Values estimated by a neural network for known or invented materials (not simulated directly):

Se-Ge-In-As glass (21 at.% Ge, 19 at.% In and 8 at.% As, balance Se) by ML-r2SCAN+rVV10 (remark: a learned potential made the glass) => per-atom formation energy -0.3 eV/atom
La10Te3 (space group R-3m), neutral La vacancy, La-rich by ML-r2SCAN+rVV10 => ΔE_f 1.0 eV
BiPbCsCl₆ (space group P312) by ML-r2SCAN+rVV10 => m_h* 14 m0
Rb3YTa2O8 (space group P-3m1), (0001) surface by ML-r2SCAN => VBM depth below vacuum 6.1 eV